Machine-learning estimates, not calculations

Task: estimate the estimated HSE06 hybrid DFT result for a substitutional iron impurity at the gallium site next to interstitial sodium in GaN.
Answer: Eb for Fermi energy at the valence band edge (positive if bound) 0.07 eV

Task: estimate the estimated HSE06 hybrid DFT result for a substitutional tantalum impurity at the aluminum site next to interstitial copper in corundum (Al2O3).
Answer: Eb for (Ta_Al–Cu_i)••••• formed from Ta_Al•• + Cu_i••• (positive if bound) -1.97 eV

Q: What does ML-estimated HSE06 hybrid DFT give for a substitutional titanium impurity at the hafnium site next to interstitial copper in m-HfO2?
A: The Eb for neutral defects (positive if bound) is 2.06 eV.

Q: What does ML-estimated HSE06 hybrid DFT give for Ti on Si's site next to Zn on C's site in 3C-SiC (F-43m)?
A: The Eb for neutral defects (positive if bound) is 0.83 eV.